Estimates for ideal, clean interfaces

{"compound": "Ti₃O(0001) deposited on MgCu₂(111)", "method": "ML-r2SCAN+rVV10", "work of separation [J/m²]": 4.27}
{"compound": "MgCu₂(100) deposited on polar orthorhombic ZrO₂(100)", "method": "ML-r2SCAN+rVV10", "remark": "this method failed a lab check: work of separation", "work of separation [J/m²]": 1.52}
{"compound": "I4/mmm Mn3Ga(001) on Fm-3m Ni(111)", "method": "ML-r2SCAN+rVV10", "work of separation [J/m²]": 4.22}
{"compound": "TaSe₃(001) deposited on NiSb(0001)", "method": "ML-r2SCAN+rVV10", "work of separation [J/m²]": 1.85}
{"compound": "interface between La(111) and B-terminated MgB₂(10−14)", "method": "ML-r2SCAN+rVV10", "remark": "this method has passed no lab check, and failed one on pairs that react", "work of separation [J/m²]": 2.48}
{"compound": "Ag(111) deposited on Nb₄O₅(101)", "method": "ML-r2SCAN+rVV10", "work of separation [J/m²]": 1.42}
{"compound": "Ni(001) on TaN-ended TaN(11−21) (ε-TaN structure)", "method": "ML-r2SCAN+rVV10", "remark": "this method has passed no lab check, and failed one on pairs that react", "work of separation [J/m²]": 3.47}
{"compound": "R-3c InBO3(10-11) on P21/c TaON(100)", "method": "ML-r2SCAN+rVV10", "work of separation [J/m²]": 1.05}
{"compound": "Fm-3m Rb2Se(110) on Cc Ga2Se3(010)", "method": "ML-r2SCAN+rVV10", "work of separation [J/m²]": 0.9}
{"compound": "MgPd(110) deposited on Cu₃TaSe₄(110)", "method": "ML-r2SCAN+rVV10", "remark": "this method failed a lab check: work of separation", "work of separation [J/m²]": 1.14}
{"compound": "Mo₂C(101) deposited on PtS₂(0001)", "method": "ML-r2SCAN+rVV10", "remark": "this method failed a lab check: work of separation", "work of separation [J/m²]": 2.1}
{"compound": "NaTlO₂(10-14) deposited on BeS(100)", "method": "ML-r2SCAN+rVV10", "work of separation [J/m²]": 1.67}
{"compound": "P42/mnm MgH2(110) on Ibam SiSe2(010)", "method": "ML-r2SCAN+rVV10", "work of separation [J/m²]": 0.18}
{"compound": "Ti₈C₅(0001) deposited on ZnGeN₂(100)", "method": "ML-r2SCAN+rVV10", "remark": "this method failed a lab check: work of separation", "work of separation [J/m²]": 4.28}
{"compound": "TiGa₃(112) deposited on TbHg(100)", "method": "ML-r2SCAN+rVV10", "work of separation [J/m²]": 2.75}
{"compound": "Ta₂B(001) deposited on cubic CdS(110)", "method": "ML-r2SCAN+rVV10", "remark": "this method failed a lab check: work of separation", "work of separation [J/m²]": 2.38}
{"compound": "Ir(111) deposited on BaO(100)", "method": "ML-r2SCAN+rVV10", "remark": "this method failed a lab check: work of separation", "work of separation [J/m²]": 1.04}
{"compound": "MnPd(001) deposited on Cs(100)", "method": "ML-r2SCAN+rVV10", "work of separation [J/m²]": 1.12}
{"compound": "Fm-3m DyH2(110) on Pmmn Cu3Ge(100)", "method": "ML-r2SCAN+rVV10", "work of separation [J/m²]": 1.68}
{"compound": "interface between Pb(001) and Zr-terminated Zr₂SnC(0001)", "method": "ML-r2SCAN+rVV10", "remark": "this method has passed no lab check, and failed one on pairs that react", "work of separation [J/m²]": 2.54}
{"compound": "ZrSiS(001) deposited on BaPbO₃(001)", "method": "ML-r2SCAN+rVV10", "remark": "this method failed a lab check: work of separation", "work of separation [J/m²]": 1.52}
{"compound": "TaN(10-11) (P-62m) deposited on Mg₃P₂O₈(011)", "method": "ML-r2SCAN+rVV10", "remark": "this method failed a lab check: work of separation", "work of separation [J/m²]": 1.25}
{"compound": "interface between Pt(111) and Na₂O(111)", "method": "ML-r2SCAN+rVV10", "remark": "this method failed a lab check: a work of adhesion's change between two substrates", "work of separation [J/m²]": 0.83}
{"compound": "P4/mmm TiAl(110) on Pm-3m ZrRh3(110)", "method": "ML-r2SCAN+rVV10", "work of separation [J/m²]": 4.76}